Estimates from a network trained on simulations (not simulated directly)

AgTaO3/Ca0.5Ba0.5TiO3 heterojunction, (001) orientation, at the in-plane lattice constant of Na0.5Ag0.5NbO3; an ML model of a dielectric-dependent hybrid + SOC (remark: this method failed a lab check); Ec(Ba0.5Ca0.5TiO3) - Ec(AgTaO3): -0.22 eV
ZrRu(100)/MnGa(001); ML-r2SCAN+rVV10 (remark: this method failed a lab check); interfacial work of separation: 4.37 J m⁻²